Machine-learning estimates, not calculations

When tetragonal Mo5Si3(110)/cubic Co2MnSi(110) is calculated with estimated r2SCAN+rVV10, the ideal work of separation is 4 J m⁻².
We ran estimated r2SCAN+rVV10 on orthorhombic Sr2GeSe4(010)/tetragonal Cu2ZnGeS4(110) and found that its ideal work of separation is 1 J m⁻².